Estimates for ideal, clean interfaces

formula  functional  remark  work of separation [J/m²]
cubic Yb (100)/tetragonal LaOF (001)  surrogate r2SCAN+rVV10  this method failed a lab check: work of separation  1.18
tetragonal CuAl2 (211)/hexagonal YCo5 (11-21)  surrogate r2SCAN+rVV10  -  3.81
trigonal Co2AlSi2 (01-11)/tetragonal ZnGeAs2 (110)  surrogate r2SCAN+rVV10  this method failed a lab check: work of separation  1.55
trigonal Te (10-10)/orthorhombic GaO2H (100)  surrogate r2SCAN+rVV10  -  0.29
P4132 Nb3Al2C(100) on P6/mmm TaB2(10-12)  surrogate r2SCAN+rVV10  -  4.03
trigonal Ho2O2Se (0001)/monoclinic BiO2 (111)  surrogate r2SCAN+rVV10  -  1.77
P4/mbm Ta3B2(110) on Fm-3m Ag(100)  surrogate r2SCAN+rVV10  -  3.05
Fm-3m ThP(100) on Fm-3m MgO(100)  surrogate r2SCAN+rVV10  this method failed a lab check: work of separation  0.64
TaN (11-20) [P-6m2]/tetragonal Ba2OTe (001)  surrogate r2SCAN+rVV10  this method failed a lab check: work of separation  1.49
cubic NbIr3 (110)/trigonal Se (10-10)  surrogate r2SCAN+rVV10  this method failed a lab check: work of separation  3.39
tetragonal Ta2Ni (211)/tetragonal NdSF (001)  surrogate r2SCAN+rVV10  this method failed a lab check: work of separation  2.18
cubic PrMg (110)/orthorhombic ScSi (010)  surrogate r2SCAN+rVV10  -  1.64
tetragonal NbP (101)/rhombohedral RbLuO2 (10-14)  surrogate r2SCAN+rVV10  this method failed a lab check: work of separation  0.71
cubic Cr (100)/cubic Ge (110)  surrogate r2SCAN+rVV10  this method failed a lab check: work of separation  2.75
orthorhombic NiSi (001)/orthorhombic Sr2Sn (100)  surrogate r2SCAN+rVV10  this method failed a lab check: work of separation  1.7
hexagonal PtSn (10-10)/cubic Cu3NbSe4 (110)  surrogate r2SCAN+rVV10  this method failed a lab check: work of separation  0.96